## Ag3Sb/InAs(110) Schottky contact
ML-r2SCAN with HSE06 band edges results
remark: this method failed a lab check
electron Schottky barrier: -0.29 eV

## glassy SiScON (33 at.% Si, 4.5 at.% Sc, 41.9 at.% O and 20.6 at.% N)
ML-DFT (r2SCAN) results
remark: a learned potential made the glass
formation energy per atom (ΔEf): -2.29 eV/atom